# Surrogate-model predictions for real and hypothetical materials (not simulated directly)

We ran ML-r²SCAN+rVV10 with HSE06 band edges on Pm-3m Ni3Si(110) on Ia-3 Gd2O3(110) (remark: this method failed a lab check; 4f levels left out) and found that its barrier height Φ_Bn is 1.81 eV.

We ran ML-r²SCAN+rVV10 with HSE06 band edges on BaPd(010) deposited on ε-GaSe(0001), lattice match 2 (remark: this method failed a lab check) and found that its barrier height Φ_Bn is 0.11 eV.